Estimates, from a fitted model

# ML-estimated band gap [electronvolts]; ML-estimated formation enthalpy per atom [eV/atom]
Y2Ga0.33Bi0.1Sb0.9S5: 1.7, -1.56
Ta11Co0.2Cu1.8O30: 2.7, -2.87
PrBi(SeO3)3: 3.8, -1.56
VPZn2O7: 3.2, -2.24
EuTi0.6Al0.4S3: 0.9, -1.86
Cd0.2In2.4Ag0.4Te3.4Se0.6: 0.8, -0.42
MgSc2S3.84Te0.16: 2.7, -2.01
SrSiAs2: 1.4, -0.73
InGaTeBr4: 2.7, -0.93
CaGeSb2: 0.56, -0.46
Zn0.7Hg0.3Se: 1.3, -0.65
In2GeTe0.92S0.08: 0.42, -0.22
Tl2Be3Ge2S8: 2.9, -0.76
CuTe0.1S0.9: 1.0, -0.24
Tm0.92Dy0.08H6C3O9: 4.5, -1.52
ordered ScGe0.5Sn0.5O3: 3.5, -2.81